Within ML-r2SCAN, Ba$_4$GeSb (space group C2/c, no. 15) is found to have a crystal binding energy relative to isolated atoms of 3.24 eV atom⁻¹.
Within ML-r2SCAN, intermetallic TiMn$_3$Pt$_{12}$ (space group P4/mmm, no. 123) is found to have a crystal binding energy relative to isolated atoms of 5.78 eV atom⁻¹.